Surrogate-model predictions

At the surrogate DFT-HSE06 level, P on Hf's site next to Si on Hf's site in HfZrO4 [Pc] (an ordered alloy) (remark: shallow levels aren't counted) shows a charge-state transition level (+3/+2) referenced to the VBM of 0.48 eV.
At the ML-estimated DFT-HSE06 level, migration of the antimony interstitial in wurtzite beryllia (neutral charge state) shows a migration barrier of 1.37 eV.
According to ML-predicted DFT-HSE06, Li on Mg's site next to interstitial F in MgO [Fm-3m] (remark: shallow levels aren't counted) has a charge-state transition level (−1/−2) referenced to the VBM of 1.88 eV.
According to ML-predicted DFT-HSE06, interstitial F next to interstitial N in 4H-SiC [P63mc] has a pairing energy for F_i⁻¹ + N_i⁺¹ ⇌ (F_i–N_i)⁰ (positive = bound) of 1.81 eV.
At the ML-DFT-HSE06 level, migration of the tungsten interstitial in bulk 2H-molybdenum(IV) sulfide (1+ charge state) shows a migration barrier of 1.48 eV.
According to surrogate DFT-HSE06, Zn on Si's site next to interstitial F in Si2N2O [Cmc21] has a pairing energy for neutral defects (positive = bound) of 1.4 eV.
According to ML-predicted DFT-HSE06, Ti on Zn's site next to interstitial H in ZnTe [F-43m] has a pairing energy for Ti_Zn⁰ + H_i⁺¹ ⇌ (Ti_Zn–H_i)⁺¹ (positive = bound) of 0.5 eV.
According to ML-DFT-HSE06, the vacancy-arsenic pair (v_N–As_N) in AlN (aluminum nitride) has a pairing energy for As_N⁺¹ + v_N⁺¹ ⇌ (As_N–v_N)⁺² (positive = bound) of 0.45 eV.
At the surrogate DFT-HSE06 level, the carbon-nitrogen pair (C_i–N_O) in cubic yttrium(III) oxide [Ia-3] (remark: shallow levels aren't counted) shows a charge-state transition level (−1/−3) under the CBM of 1.18 eV.
At the ML-DFT-HSE06 level, the iron-beryllium pair (Fe_Ti–Be_Ti) in rutile titania (remark: shallow levels aren't counted) shows a charge-state transition level (+1/0) referenced to the VBM of 0.61 eV.
According to surrogate DFT-HSE06, the vacancy-phosphorus pair (v_Zr–P_Zr) in monoclinic zirconium oxide has a pairing energy for neutral defects (positive = bound) of 3.53 eV.
According to ML-DFT-HSE06, the titanium-carbon pair (Ti_W–C_S) in 2H-tungsten disulphide (remark: shallow levels aren't counted) has a charge-state transition level (−1/−2) referenced to the VBM of 0.9 eV.
According to surrogate DFT-HSE06, the vacancy-antimony pair (v_O–Sb_Ga) in β-gallia [C2/m] has a pairing energy for Sb_Ga⁺² + v_O⁺² ⇌ (Sb_Ga–v_O)⁺⁴ (positive = bound) of -1.5 eV.
According to ML-predicted DFT-HSE06, Cu on Hf's site next to interstitial Ni in monoclinic HfO2 [P21/c] has a pairing energy for Cu_Hf⁻² + Ni_i⁺² ⇌ (Cu_Hf–Ni_i)⁰ (positive = bound) of 2.27 eV.
According to surrogate DFT-HSE06, the sodium-oxygen pair (Na_i–O_N) in GaN (gallium(III) nitride) (remark: shallow levels aren't counted) has a charge-state transition level (+2/0) referenced to the VBM of 3.04 eV.
According to ML-DFT-HSE06, the yttrium-beryllium pair (Y_Al–Be_Al) in theta-aluminium oxide has a pairing energy for Be_Al⁰ + Y_Al⁰ ⇌ (Be_Al–Y_Al)⁰ (positive = bound) of 0.4 eV.
According to surrogate DFT-HSE06, Be on La's site next to Sn on La's site in hexagonal La2O3 [P-3m1] (remark: shallow levels aren't counted) has a charge-state transition level (+2/0) referenced to the VBM of 1.07 eV.
At the ML-predicted DFT-HSE06 level, the hydrogen-scandium pair (H_i–Sc_Si) in α-quartz silicon dioxide shows a pairing energy for Fermi energy at the valence band edge (positive = bound) of 0.73 eV.
According to ML-estimated DFT-HSE06, migration of the tungsten interstitial in Si (silicon) (1+ charge state) has a migration barrier of 1.81 eV.
According to surrogate DFT-HSE06, the vacancy-arsenic pair (v_O–As_O) in tetragonal HfSiO4 (hafnium orthosilicate) [I4_1/amd] (remark: shallow levels aren't counted) has a charge-state transition level (+1/−1) referenced to the VBM of 4.08 eV.
According to estimated DFT-HSE06, the scandium-gallium pair (Sc_La–Ga_Al) in rhombohedral lanthanum aluminum oxide has a pairing energy for Ga_Al⁰ + Sc_La⁺¹ ⇌ (Ga_Al–Sc_La)⁺¹ (positive = bound) of 0.09 eV.
At the ML-predicted DFT-HSE06 level, the sulfur-gold pair (S_Si–Au_Ge) in zinc blende SiGe (compositionally ordered alloy) (remark: shallow levels aren't counted) shows a charge-state transition level (+1/0) under the CBM of 0.78 eV.
At the ML-estimated DFT-r2SCAN level, migration of the copper interstitial in zinc blende boron arsenide (2+ charge state) shows a migration barrier of 1.28 eV.
At the ML-DFT-HSE06 level, the nickel-cobalt pair (Ni_i–Co_i) in GaSb (gallium antimonide) shows a pairing energy for Co_i⁺¹ + Ni_i⁰ ⇌ (Co_i–Ni_i)⁺¹ (positive = bound) of 0.09 eV.